Rough figures, taken from calculations and perturbed at random

approximate HSE06 run on monoclinic HfO2, W_Hf-Zr_Hf pair (remark: some electrons of W_Hf–Zr_Hf(-3) may be the host's own; some electrons of W_Hf(-3) may be the host's own) finished: binding energy of the complex formed via W_Hf(-3) + Zr_Hf(0) → W_Hf–Zr_Hf(-3) = 0.35 eV
approximate HSE06 run on α-Al2O3, 1NN complex of a single Si atom replacing Al with Ti occupying one Al site finished: energy lowering upon pairing, Si_Al(+1) + Ti_Al(-1) → Si_Al–Ti_Al(0) = 0.94 eV